Estimates, from a fitted model

Table. ML-estimated stiffness coefficient C44 [GPa].
Ti3S2 82
Fe0.75Co2.25Mo 114
tetragonal Hf0.03Zr0.97SiO4 (I41/amd) 111
Zn3Se2Cl14 6.0
Eu0.2Lu0.8VO4 49.0
TlTe0.7Se0.3 12.8
cubic Cr0.87B0.13 (Im-3m) 146
P63/mmc Ce3.05In0.95 25.3
BaNaF3 28.7
Cs6Ti2MgCl16 7.5
Fm-3m Br0.34Cl0.66K 6.2
ErAsO4 65
Au1.4Pd0.6Pb0.951 25.9
ErIS 9.2
Co2O 45.1
Cs2Ba3PdF12 14.3